Machine-learning estimates, not calculations

Within estimated r2SCAN+rVV10, AuZn(110) on a Pd16S7(110) substrate is found to have a work of separation per unit area of 2.67 J m⁻².
Within estimated r2SCAN+rVV10, BiOI(001) on a Cu2WS4(001) substrate is found to have a work of separation per unit area of 0.26 J m⁻².
Within estimated r2SCAN+rVV10, bcc W(110) on an InBO3(10-11) substrate (remark: this method failed a lab check: work of separation) is found to have a work of separation per unit area of 1.61 J m⁻².
LaYO3(100) on a XeF4(10-2) substrate was studied in estimated r2SCAN+rVV10, where its work of separation per unit area equals 2.04 J m⁻².
InGaP2(112) [zincblende (110)] on a Cu2GeSe3(010) substrate was studied in estimated r2SCAN+rVV10, where its work of separation per unit area equals 1.52 J m⁻².
Within estimated r2SCAN+rVV10, SrMg2As2(0001) on a GaSb(111)A substrate is found to have a work of separation per unit area of 0.92 J m⁻².
Within estimated r2SCAN+rVV10, Zr5Te4(100) on a BaMg2P2(0001) substrate (remark: this method failed a lab check: work of separation) is found to have a work of separation per unit area of 0.42 J m⁻².
VB(010) on a CrSi2(10-10) substrate was studied in estimated r2SCAN+rVV10 (remark: this method failed a lab check: work of separation), where its work of separation per unit area equals 4.82 J m⁻².
Within estimated r2SCAN+rVV10, Ni3B(010) on a RuO2(100) substrate is found to have a work of separation per unit area of 3.27 J m⁻².
FeCo(110) on a SrF2(111) substrate was studied in estimated r2SCAN+rVV10 (remark: this method failed a lab check: work of separation), where its work of separation per unit area equals 0.56 J m⁻².
Within estimated r2SCAN+rVV10, CaCN2(01-12) on a Ba2OTe(001) substrate is found to have a work of separation per unit area of 0.37 J m⁻².
Within estimated r2SCAN+rVV10, MnF2(100) on a Ca3WO6(10-1) substrate is found to have a work of separation per unit area of 1.56 J m⁻².